# Approximate values from a learned model

[ML-GGA-PBEsol] orthorhombic Ru₇Zr₄Si₂As₂ (space group Cmm2, no. 35), (110) facet: γ_surf = 2.13 J/m^2